formula; symmetry; method; real part of the dielectric function at 633 nm
La3Ni2Pt2Si4; Immm; ML-r²SCAN; 0.3
orthorhombic OsTa3C2; Pmna; ML-r²SCAN; 4.3
hexagonal Rh6HfGe6; P6/mmm; ML-r²SCAN; 6.4
tetragonal CoTiY6N2O4; P4_2/nnm; ML-r²SCAN; 0.8
orthorhombic V3Ti2CN3; Pmm2; ML-r²SCAN; 0.7
tetragonal Ir8Y2As; P4/mmm; ML-r²SCAN; -8.3
tetragonal GaPd4Cu3; I4/mmm; ML-r²SCAN; -8.8
tetragonal Zn4RhY5; P4/mmm; ML-r²SCAN; -0.1